Estimates from a network trained on simulations for real and hypothetical materials:

SbAs3O10(311) (No. 12) | ML-r2SCAN meta-GGA | surface energy: 0.84 J/m2
LiC6F5 (Cmcm), C vacancy | ML-r²SCAN+rVV10 with HSE06 band edges (remark: further charges may be stable) | E(0/-) - E_VBM: 2.98 eV
Y3NiGaS7 (No. 173), at 300 K | ML-r2SCAN meta-GGA | isotopically pure κ_ph: 1.87 W m⁻¹ K⁻¹
β-Al1.25In0.25Ga0.5O3/β-AlGa0.75In0.25O3 interface, coherently strained to (010)-oriented β-In0.25Ga1.75O3 | an ML model of a dielectric-dependent hybrid with spin–orbit coupling (remark: this method failed a lab check) | VBO (β-Al1.25In0.25Ga0.5O3 − β-AlIn0.25Ga0.75O3): -0.06 eV
Ba2CaS3 (No. 164), N atom occupying a S lattice site | ML-r²SCAN+rVV10 with HSE06 band edges (remark: further charges may be stable) | E(+/0) - E_VBM: 1.05 eV
NaCa4Ge3AsO13 (No. 15) | ML-r2SCAN meta-GGA | modulus of rigidity: 50 GPa
RbLi2Sn3H3O9(112) (No. 2) | ML-r2SCAN meta-GGA | ionisation energy: 6.01 eV
Ra5Ta4O15 (No. 12) | ML-r2SCAN meta-GGA | ε_∞: 4.35
amorphous Sb77Sc23 oxide | ML-r2SCAN meta-GGA (remark: a learned potential made the glass) | formation energy: -2.13 eV per atom
In4Bi6Te5 (No. 107), Bi vacancy migration, path: the easiest | ML-r²SCAN+rVV10 on a learned potential's paths | activation barrier for hopping: 0.79 eV
interface between α-FeSi2 and 3C-SiC(110) | ML-r²SCAN with HSE06 band edges (remark: this method failed a lab check) | electron barrier height: 0.46 eV
W12H8Br2N4Ni (No. 4) | ML-r²SCAN+rVV10 | estimated band gap: 0.00 eV